Surrogate-model predictions for real and hypothetical materials (not simulated directly).

[ML-r2SCAN+rVV10 with HSE06 band edges] Pbcm CaNb2O4(010) deposited on P63mc GaN(11-20): valence offset (film less substrate) = 2.78 eV
[ML-r2SCAN+rVV10 with HSE06 band edges] P4/nmm LaOF(101) deposited on Fm-3m PbTe(100): valence offset (film less substrate) = -2.70 eV